Estimated by a model fitted to DFT

At the surrogate r2SCAN+rVV10 level, a film of fcc palladium(100) on tetragonal tin dioxide (101) (remark: this method failed a lab check: work of separation) shows a work per unit area to separate the interface into two free surfaces of 1.95 J m-2.
According to surrogate r2SCAN+rVV10, a film of tetragonal CsAgO(110) on tetragonal Cs2HgO2(001) has a work per unit area to separate the interface into two free surfaces of 0.31 J m-2.
According to surrogate r2SCAN+rVV10, a film of orthorhombic SrCaSn(100) on trigonal lanthanum oxysulfide (0001) has a work per unit area to separate the interface into two free surfaces of 0.66 J m-2.
According to surrogate r2SCAN+rVV10, a film of CrB-type nickel monoboride (111) on tetragonal copper dialuminide (211) has a work per unit area to separate the interface into two free surfaces of 2.71 J m-2.